Estimates, from a fitted model

Columns: ML-estimated volume per atom [Å³ per atom]; ML-estimated isotropic shear modulus [GPa]
Ca4ErRh3S10 (Cm), 20.2, 32.9
HgAs0.8Sb0.2SO3F7 (P2_1/c), 14.76, 8.0
LaGa5, 20.4, 38.1
BaNdNi2O5, 12.69, 64
Fe3Cu2H6Se5O21, 11.75, 24.8
CuIGe10H9N, 17.46, 13.5
Rb0.1K0.9Cl, 31.9, 9.0
BaSO3, 16.12, 24.6
KMnCd2Br7, 30.4, 7.9
V3H18Ge4Se6N2O22, 11.30, 16.3
Ce0.94Ca0.06, 34.1, 12.0
SmCo2Ge3, 16.18, 68
VCdH5C2O4, 10.53, 13.7
KSe2NO4F2, 15.91, 10.1
Sr5Yb8Zn4O21, 13.09, 62
NiPdF6, 11.83, 32.0